# Estimates from a network trained on simulations

Crystal  Functional  Remark  Total dielectric constant (electronic + ionic)
amorphous Si65Zr19Ta16 oxide  ML-DFT (r2SCAN)  a learned potential made the glass  7.00
amorphous Si$_{20.7}$Na$_{14.3}$Ba$_{8.2}$O$_{56.8}$  ML-DFT (r2SCAN)  a learned potential made the glass  7.9
amorphous Zn$_{13.6}$Al$_{10.7}$In$_{9.1}$Sn$_{7.8}$O$_{58.8}$  ML-DFT (r2SCAN)  a learned potential made the glass  13.1
amorphous Sr50Ca32Si12La6 oxynitride with 26% N  ML-DFT (r2SCAN)  a learned potential made the glass  15.7
amorphous GeAsSe (atomic ratio Ge:As:Se = 31:32:37)  ML-DFT (r2SCAN)  a learned potential made the glass  14.7
amorphous In$_{31.7}$Sn$_{4.3}$Ga$_{3.1}$O$_{60.9}$  ML-DFT (r2SCAN)  a learned potential made the glass  15.8
amorphous Pb$_{20.5}$Zr$_{19.7}$O$_{59.8}$  ML-DFT (r2SCAN)  a learned potential made the glass  22.4
amorphous Ta$_{26.7}$Sc$_{2.6}$O$_{70.7}$  ML-DFT (r2SCAN)  a learned potential made the glass  18.8
amorphous Ni65Te35 oxide  ML-DFT (r2SCAN)  a learned potential made the glass  14.8
amorphous Y$_{32.3}$W$_{4.8}$O$_{62.9}$  ML-DFT (r2SCAN)  a learned potential made the glass  18.7
amorphous P$_{26.3}$Mg$_{11.8}$O$_{31}$N$_{31}$  ML-DFT (r2SCAN)  a learned potential made the glass  7.8
amorphous B70As30 oxide  ML-DFT (r2SCAN)  a learned potential made the glass  4.71
amorphous Co97H3 at 2.427 g/cm³  ML-DFT (r2SCAN)  a learned potential made the glass  14.5
amorphous Te$_{27.2}$Al$_{3.7}$Ti$_{3.1}$O$_{66}$  ML-DFT (r2SCAN)  a learned potential made the glass  20.1
amorphous GeTeSe (atomic ratio Ge:Te:Se = 31:24:45)  ML-DFT (r2SCAN)  a learned potential made the glass  12.9
amorphous Hf49Ta23Zn17Y11 oxide  ML-DFT (r2SCAN)  a learned potential made the glass  19.1
amorphous InGeTeSe (atomic ratio In:Ge:Te:Se = 21:16:12:51)  ML-DFT (r2SCAN)  a learned potential made the glass  16.2
amorphous Si79W14N7 at 2.483 g/cm³  ML-DFT (r2SCAN)  a learned potential made the glass  18.6
amorphous Mg56Ge31Si13 oxide  ML-DFT (r2SCAN)  a learned potential made the glass  9.0
amorphous Si$_{24}$B$_{8.6}$Sr$_{5.6}$Al$_{4.7}$O$_{24}$N$_{33.1}$  ML-DFT (r2SCAN)  a learned potential made the glass  7.9
amorphous Ga$_{26.8}$Zr$_{11}$O$_{62.2}$  ML-DFT (r2SCAN)  a learned potential made the glass  14.4
amorphous Hf$_{26}$Si$_{5.6}$Lu$_{3.5}$O$_{57.8}$N$_{7.1}$  ML-DFT (r2SCAN)  a learned potential made the glass  16.8
amorphous Hf82Al12Ta6 oxide  ML-DFT (r2SCAN)  a learned potential made the glass  18.2
amorphous SrSeS (atomic ratio Sr:Se:S = 5:52:43)  ML-DFT (r2SCAN)  a learned potential made the glass  7.13